Surrogate-model predictions

W (110)/BaO-terminated cubic perovskite-structured BaSnO3 (001) interface by surrogate r2SCAN+rVV10 (remark: this method failed a lab check: a work of adhesion's change between two substrates) => interfacial work of separation 1.22 J m-2
LaPb3 (100) (Pm-3m) on a Bi2Se3 (0001) (R-3m) substrate by surrogate r2SCAN+rVV10 (remark: this method failed a lab check: work of separation) => interfacial work of separation 0.92 J m-2
BeTe (111)B (F-43m) on a SrF2 (111) (Fm-3m) substrate by surrogate r2SCAN+rVV10 => interfacial work of separation 0.69 J m-2
YIr2 (110) (Fd-3m) on a PbSe (110) (Fm-3m) substrate by surrogate r2SCAN+rVV10 (remark: this method failed a lab check: work of separation) => interfacial work of separation 2.21 J m-2
Al(111) on GeO2(0001) (quartz structure) by surrogate r2SCAN+rVV10 (remark: this method failed a lab check: a work of adhesion's change between two substrates) => interfacial work of separation 0.32 J m-2
TaC (100) (Fm-3m) on a Pm (0001) (P63/mmc) substrate by surrogate r2SCAN+rVV10 => interfacial work of separation 2.53 J m-2
TiTe2 (0001) (P-3m1) on a VTc (110) (Pm-3m) substrate by surrogate r2SCAN+rVV10 => interfacial work of separation 1.76 J m-2
Re(0001) on LaOCl(001) (matlockite structure) by surrogate r2SCAN+rVV10 (remark: this method failed a lab check: a work of adhesion's change between two substrates) => interfacial work of separation 0.62 J m-2
TaRu (110) (P4/mmm) on a Sb (0001) (R-3m) substrate by surrogate r2SCAN+rVV10 => interfacial work of separation 2.04 J m-2
Cu2CdSiTe4 (001) (I-42m) on a CsAu (110) (Pm-3m) substrate by surrogate r2SCAN+rVV10 => interfacial work of separation 0.58 J m-2
Fm-3m ThSe(100) on Pca21 PtGeSe(010) by surrogate r2SCAN+rVV10 (remark: this method failed a lab check: work of separation) => interfacial work of separation 1.93 J m-2
Cu2CdSiTe4 (103) (I-42m) on a Cu2ZnSiS4 (010) (Pmn21) substrate by surrogate r2SCAN+rVV10 => interfacial work of separation 0.31 J m-2